Estimated by a model fitted to DFT

With ML-r²SCAN+rVV10, we obtain for TiN(001)/ScPO4(100) (zircon structure) (remark: this method failed a lab check: a work of adhesion's change between two substrates) a work of separation of 0.8 J m⁻².

Calculations on a delafossite PtCoO2(11-20)/rock-salt LiH(100) stack with ML-r²SCAN+rVV10 (remark: this method failed a lab check: work of separation) yield a work of separation of 1.87 J m⁻².

Calculations on Pd(111) on RuO2(101) (rutile structure) with ML-r²SCAN+rVV10 (remark: this method has passed no lab check, and failed one on pairs that react) yield a work of separation of 2.07 J m⁻².

With ML-r²SCAN+rVV10, we obtain for R-3m Pt2Te3(0001) on P63/m LaBr3(10-10) (remark: this method failed a lab check: work of separation) a work of separation of 0.23 J m⁻².

With ML-r²SCAN+rVV10, we obtain for Fm-3m Pb(100) on P42/mnm RuIn3(001) (remark: this method failed a lab check: work of separation) a work of separation of 1.28 J m⁻².

With ML-r²SCAN+rVV10, we obtain for a monoclinic Nb2Se(100)/cubic FeCo(110) stack a work of separation of 3.1 J m⁻².

Calculations on a cubic YZn(100)/fcc Ag(100) stack with ML-r²SCAN+rVV10 yield a work of separation of 2.35 J m⁻².

Calculations on a CaCu5-type YCo5(10-10)/tetragonal MoSi2(101) stack with ML-r²SCAN+rVV10 yield a work of separation of 4.59 J m⁻².

With ML-r²SCAN+rVV10, we obtain for a fcc Cu(110)/rhombohedral PdCoO2(01-12) stack a work of separation of 2.15 J m⁻².

Calculations on a hexagonal Hf(10-10)/orthorhombic IrGe(001) stack with ML-r²SCAN+rVV10 yield a work of separation of 4.28 J m⁻².

Calculations on Fd-3m Si(100) on P4/nmm SrTiN2(001) with ML-r²SCAN+rVV10 yield a work of separation of 2.5 J m⁻².

With ML-r²SCAN+rVV10, we obtain for a fcc Cu(110)/rock-salt PaAs(100) stack a work of separation of 2.21 J m⁻².

With ML-r²SCAN+rVV10, we obtain for Li(110) on N-ended Ti3AlN(001) (antiperovskite structure) (remark: this method has passed no lab check, and failed one on pairs that react) a work of separation of 1.62 J m⁻².

Calculations on a kesterite Cu2ZnSnS4(100)/tetragonal Sr3Ti2O7(001) stack with ML-r²SCAN+rVV10 yield a work of separation of 0.41 J m⁻².

With ML-r²SCAN+rVV10, we obtain for a β-Ta2N(10-10)/tetragonal FePt(101) stack a work of separation of 4.06 J m⁻².

Calculations on a hexagonal Hf(0001)/cubic Ti2C(111) stack with ML-r²SCAN+rVV10 yield a work of separation of 5.25 J m⁻².

Calculations on a β-W(100)/orthorhombic ScAlN2(010) [wurtzite (10-10)] stack with ML-r²SCAN+rVV10 (remark: this method failed a lab check: work of separation) yield a work of separation of 3.53 J m⁻².

With ML-r²SCAN+rVV10, we obtain for a hexagonal Zn(10-10)/tetragonal ZrH2(112) stack a work of separation of 2.17 J m⁻².

With ML-r²SCAN+rVV10, we obtain for a tetragonal Hf5Te4(100)/hexagonal NiSb(10-10) stack a work of separation of 1.26 J m⁻².

Calculations on I4/mmm NbGa3(001) on I-42d CuAlTe2(001) with ML-r²SCAN+rVV10 (remark: this method failed a lab check: work of separation) yield a work of separation of 1.63 J m⁻².

With ML-r²SCAN+rVV10, we obtain for a cubic La(111)/hexagonal Ru7B3(10-10) stack a work of separation of 4.03 J m⁻².

With ML-r²SCAN+rVV10, we obtain for a cubic TiC(100)/orthorhombic ScAlO3(001) stack (remark: this method failed a lab check: work of separation) a work of separation of 0.95 J m⁻².

Calculations on a tetragonal TaAs(101)/post-perovskite CaPtO3(001) stack with ML-r²SCAN+rVV10 (remark: this method failed a lab check: work of separation) yield a work of separation of 1.6 J m⁻².

With ML-r²SCAN+rVV10, we obtain for an orthorhombic BiInO3(100)/rhombohedral Ba3As2O8(01-12) stack a work of separation of 0.78 J m⁻².